ML estimates

amorphous Ti₀.₈La₀.₂O₁.₃₈N₀.₃₅ on GaN by ML-r²SCAN with hybrid band edges (remark: a learned potential made the glass; this method failed a lab check) → electron barrier 0.47 eV
amorphous SnO₂ on Ga₂AsP by ML-r²SCAN with hybrid band edges (remark: a learned potential made the glass; this method failed a lab check) → electron barrier -1.61 eV
amorphous Si₀.₈In₀.₂O₁.₉ on monolayer MoS₂ by ML-r²SCAN with hybrid band edges (remark: a learned potential made the glass; this method failed a lab check) → electron barrier 1.44 eV
amorphous Al₀.₇Sc₀.₃O₁.₂₉N₀.₁₄ on 4H-SiC by ML-r²SCAN with hybrid band edges (remark: a learned potential made the glass; this method failed a lab check) → electron barrier 0.99 eV
amorphous Ta₀.₇P₀.₃O₂.₅ on Si by ML-r²SCAN with hybrid band edges (remark: a learned potential made the glass; this method failed a lab check) → electron barrier 0.86 eV
amorphous Lu0.7Si0.3O1.65 on monolayer WS2 by ML-r²SCAN with hybrid band edges (remark: a learned potential made the glass; this method failed a lab check) → electron barrier 2.65 eV
amorphous Nb₂Ti₂O₉ on 4H-SiC by ML-r²SCAN with hybrid band edges (remark: a learned potential made the glass; this method failed a lab check) → electron barrier -0.27 eV
amorphous Ta₀.₇Zr₀.₃O₂.₃₅ on 4H-SiC by ML-r²SCAN with hybrid band edges (remark: a learned potential made the glass; this method failed a lab check) → electron barrier 0.34 eV
amorphous B₀.₉P₀.₁O₁.₆ on 4H-SiC by ML-r²SCAN with hybrid band edges (remark: a learned potential made the glass; this method failed a lab check) → electron barrier 3.98 eV
amorphous Si₀.₆Ga₀.₄O₁.₈ on InSb by ML-r²SCAN with hybrid band edges (remark: a learned potential made the glass; this method failed a lab check) → electron barrier 3.23 eV
amorphous Mg₀.₉Hf₀.₁O₁.₁ on monolayer MoS₂ by ML-r²SCAN with hybrid band edges (remark: a learned potential made the glass; this method failed a lab check) → electron barrier 3.03 eV
amorphous In1O0.91N0.39 on 4H-SiC by ML-r²SCAN with hybrid band edges (remark: a learned potential made the glass; this method failed a lab check) → electron barrier -1.85 eV
amorphous Al₀.₉Si₀.₁N₁.₀₃ on InAs by ML-r²SCAN with hybrid band edges (remark: a learned potential made the glass; this method failed a lab check) → electron barrier 2.46 eV
amorphous Zr0.8Mg0.2O1.8 on GaAs by ML-r²SCAN with hybrid band edges, after melting in r²SCAN (remark: this method failed a lab check) → electron barrier 1.68 eV
amorphous Be₀.₇Hf₀.₃O₁.₃ on monolayer WS₂ by ML-r²SCAN with hybrid band edges (remark: a learned potential made the glass; this method failed a lab check) → electron barrier 2.70 eV
amorphous B₀.₆Zn₀.₄O₀.₇₉N₀.₃₄ on Ge₇Sn by ML-r²SCAN with hybrid band edges (remark: a learned potential made the glass; this method failed a lab check) → electron barrier 3.01 eV
amorphous Al₀.₉Tm₀.₁O₁.₅ on In₂AsP by ML-r²SCAN with hybrid band edges (remark: a learned potential made the glass; this method failed a lab check; 4f levels left out) → electron barrier 3.21 eV
amorphous P0.7Sc0.3O2.2 on monolayer WS2 by ML-r²SCAN with hybrid band edges (remark: a learned potential made the glass; this method failed a lab check) → electron barrier 2.51 eV
amorphous Si₀.₉Be₀.₁O₁.₁₆N₀.₅ on GaN by ML-r²SCAN with hybrid band edges (remark: a learned potential made the glass; this method failed a lab check) → electron barrier 3.43 eV
amorphous Os1O1.71N0.19 on Ge7Sn by ML-r²SCAN with hybrid band edges (remark: a learned potential made the glass; this method failed a lab check) → electron barrier 1.49 eV
amorphous BeZrO3 on GaN by ML-r²SCAN with hybrid band edges (remark: a learned potential made the glass; this method failed a lab check) → electron barrier 1.77 eV
amorphous In₀.₆Zn₀.₄O₁.₃ on InGaAs₂ by ML-r²SCAN with hybrid band edges, after melting in r²SCAN (remark: this method failed a lab check) → electron barrier -0.43 eV
amorphous Zr0.8Sc0.2O1.9 on GaN by ML-r²SCAN with hybrid band edges (remark: a learned potential made the glass; this method failed a lab check) → electron barrier 1.39 eV
amorphous Al₀.₈Sc₀.₂O₁.₂₉N₀.₁₄ on Ge by ML-r²SCAN with hybrid band edges (remark: a learned potential made the glass; this method failed a lab check) → electron barrier 2.71 eV